Surrogate-model predictions

crystal	method	remark	result
Pm-3m ZrIr3(111) on an I4/mcm CuAl2(211) substrate	ML-estimated r²SCAN+rVV10	-	work of separation per unit area 4.32 J/m2
Pm-3n Cr3Si(110) on P2/c GdTaO4(010)	ML-estimated r²SCAN+rVV10	this method failed a lab check: work of separation	work of separation per unit area 2.16 J/m2
Fm-3m NaCl(100) on a Pnma PbBi2S4(001) substrate	ML-estimated r²SCAN+rVV10	-	work of separation per unit area 0.29 J/m2
I4/mmm In(001) on a R-3m Bi2GeTe4(0001) substrate	ML-estimated r²SCAN+rVV10	this method failed a lab check: work of separation	work of separation per unit area 0.41 J/m2
Pm-3m TiRe(100) on an I4/mcm TiSb2(101) substrate	ML-estimated r²SCAN+rVV10	-	work of separation per unit area 3.91 J/m2
Pm-3m Ti3InN(100) on a P63/mmc LaSeF(10-10) substrate	ML-estimated r²SCAN+rVV10	this method failed a lab check: work of separation	work of separation per unit area 0.82 J/m2
Sn(100) on Sc-ended ScB2(11−21) (aluminium diboride structure)	ML-estimated r²SCAN+rVV10	this method has passed no lab check, and failed one on pairs that react	interface separation energy 1.71 J/m2
P212121 ZnO2H2(001) on an Aea2 Si2CN4(100) substrate	ML-estimated r²SCAN+rVV10	-	work of separation per unit area 1.53 J/m2
P63/mmc Co(10-11) on an I4/mmm NbGa3(001) substrate	ML-estimated r²SCAN+rVV10	-	work of separation per unit area 3.71 J/m2
I41md NbP(001) on I222 Ag2BaSnSe4(001)	ML-estimated r²SCAN+rVV10	this method failed a lab check: work of separation	work of separation per unit area 2.54 J/m2
Pm-3m YPt3(110) on a Pn-3m Ag2O(110) substrate	ML-estimated r²SCAN+rVV10	this method failed a lab check: work of separation	work of separation per unit area 3.13 J/m2
Pm-3m NbO(100) on a P21/m Pt6Si5(001) substrate	ML-estimated r²SCAN+rVV10	-	work of separation per unit area 3.83 J/m2